Learned estimates of DFT results (not calculations)

At the ML-r2SCAN meta-GGA level, RuZn3 on CdSe(0001) shows an interfacial energy γ of 0.6 J m⁻².

At the ML-r2SCAN+rVV10 level, monoclinic H27C13SeN4O4F11 in #4 shows a hole effective mass of 15 m_0.

At the ML-HSE06 hybrid DFT level, rhombohedral Ca2AsBr in #166 shows an estimated band-gap energy of 2.2 eV.

According to ML-HSE06 hybrid DFT, Zr on Y's site in YScO3 in Pnma (remark: further charges may be stable) has a (0/-1) defect level above the top of the valence band of 5.5 eV.

According to ML-r2SCAN+rVV10, amorphous La71Al22Hf7 oxynitride with 5% N (remark: a learned potential made the glass) has an elastic modulus of 87 GPa.

According to ML-r2SCAN+rVV10, a (110)-oriented surface of orthorhombic La2Si in #62 has a work function Φ of 2.8 eV.

At the ML-r2SCAN meta-GGA level, cubic MgZr7Ga3Cu21 in #225 shows a mean linear CTE at 300 K of 13 ×10⁻⁶ K⁻¹.

According to ML-r2SCAN meta-GGA, amorphous As26Se40Te34 (remark: a learned potential made the glass) has a DC dielectric constant of 19.

At the ML-r2SCAN+rVV10 with HSE06 band edges level, a TlBiS2(0001) (R-3m)/MoS2(0001) (P63/mmc) heterostructure shows a VBM of TlBiS2 relative to MoS2 of 1.1 eV.

According to ML-r2SCAN+rVV10, a-Ti34.9Y3.9O32.4N28.8 (remark: a learned potential made the glass) has an elastic modulus of 156 GPa.

According to ML-r2SCAN+U, monoclinic Cr2Se4O11 in #14 has a shear modulus of 33 GPa.

According to an ML model of a dielectric-dependent hybrid with spin–orbit coupling, the PbSn0.5Ti0.5O3/SrHf0.25Sn0.75O3 interface on a (001) LaScO3 substrate (remark: this method failed a lab check) has a VBM of PbSn0.5Ti0.5O3 relative to SrHf0.25Sn0.75O3 of 1.3 eV.